{"compound": "monoclinic La8MgZn2", "space_group": "C2/m", "method": "ML-r²SCAN", "shear modulus of elasticity [GPa]": 13.6}
{"compound": "In2SiSe", "space_group": "I-42d", "system": "B on Si's site", "method": "ML-r2SCAN+rVV10 with HSE06 band edges", "remark": "further charges may be stable", "(0/+1) defect level above the top of the valence band [eV]": 0.05}
{"compound": "hexagonal Ba2AuCaGe2", "space_group": "P-6m2", "method": "ML-r²SCAN", "shear modulus of elasticity [GPa]": 19.0}
{"compound": "trigonal SrLaPt2P2", "space_group": "P-3m1", "system": "neutral P monovacancy, at the P-rich extreme", "method": "ML-r²SCAN", "formation energy E_f [eV]": 3.15}